Estimated by a model fitted to DFT

m-O2Zr, complex formed by an interstitial vanadium atom and lanthanum substituting for zirconium / estimated HSE06 / complex binding energy (La_Zr[1-] + vanadium_i[3+] ⇌ (La_Zr-vanadium_i)[2+], isolated defects minus complex): 0.86 eV
zinc-blende AsGa, (P_Ga–Cl_As) defect complex / ML-predicted HSE06 / complex binding energy (neutral pair from neutral constituents, isolated defects minus complex): 1.35 eV
cubic InP [#216], (Vac_P–O_P) defect complex / ML-predicted HSE06 / complex binding energy (p-type limit, E_F = E_v, isolated defects minus complex): -0.41 eV
wurtzite GaN [#186], (Sn_Ga–Mo_Ga) defect complex / ML-predicted HSE06 / complex binding energy (Mo_Ga[0] + Sn_Ga[1+] + e⁻ ⇌ (Mo_Ga-Sn_Ga)[0], isolated defects minus complex): 0.13 eV